Estimates, from a fitted model

Columns: ML-estimated band gap E_g [electron-volts]; ML-estimated total thermal conductivity [W/(m K)]
AlGaSb<sub>2</sub> = 1.20, 17.8
S<sub>4</sub>SrTm<sub>2</sub> = 2.99, 2.07
Tl2PdBr4 = 1.44, 0.66
Al0.1Ga0.9Sb = 0.84, 12.5
Cl2NNa5 = 2.18, 2.18
Ba<sub>0.795</sub>Eu<sub>0.207</sub>Ti<sub>0.97</sub>V<sub>0.06</sub>O<sub>2.92</sub> = 2.68, 2.35
Cu<sub>0.88</sub>Al<sub>0.6112</sub>Ga<sub>0.2037</sub>Ge<sub>0.17</sub>S<sub>2</sub> = 2.40, 1.80
Hg3AsSe4Cl = 2.15, 0.369